Estimated by a model fitted to DFT

compound & system & functional & remark & result \\
\hline
fluorite CaF2 & complex of substitutional O on the F sublattice and a N atom at an interstitial site & estimated HSE06 & shallow levels aren't counted & transition level for +3/+2 relative to the VBM 0.99 eV \\
wurtzite ZnO & N atom occupying an O site next to a Ni interstitial & ML-HSE06 & shallow levels aren't counted & ε(+2/+1) referenced to the valence band edge 0.21 eV \\
sphalerite ZnSe & B_Zn-Hf_Zn pair & ML-HSE06 & - & defect-pair binding energy for B_Zn(+1) + Hf_Zn(0) → B_Zn–Hf_Zn(+1) 0.47 eV \\
zinc-blende ZnTe & interstitial As atom [0] & surrogate HSE06 & - & energy barrier for diffusion (excluding formation) 0.54 eV \\
tetragonal SrTiO3 & Ba interstitial in charge state +2 & estimated r2SCAN & - & migration barrier 1.73 eV \\
zinc-blende GaSb & single Mn interstitial with the Te-on-Sb substitution as its nearest neighbour & ML-HSE06 & - & binding energy (positive if they attract) (between neutral defects) 0.23 eV \\
bixbyite In2O3 & substitutional nitrogen on the oxygen sublattice next to titanium in place of one indium atom & ML-predicted HSE06 & - & Fermi-level-dependent binding energy at mid-gap -0.02 eV \\
cuprite Cu2O & nearest-neighbour pair of the Sn-on-Cu substitution and the Y-on-Cu substitution & ML-predicted HSE06 & - & fixed-charge binding energy (q = 0) 0.59 eV \\